CaMg2Sb2 (10-11) covered by cubic gallium nitride (110); ML-r2SCAN+rVV10 with HSE06 band edges; Ev(film) - Ev(substrate) -2.0 eV